| Formula | Symmetry | Theory | Predicted band gap [eV] |
|---|---|---|---|
| Rb2NiS2 | Cmc21, orthorhombic | ML-DD-r2SCANH with spin-orbit coupling | 2.82 |
| K2BeSiSe4 | P2/c, monoclinic | ML-HSE06 | 3.42 |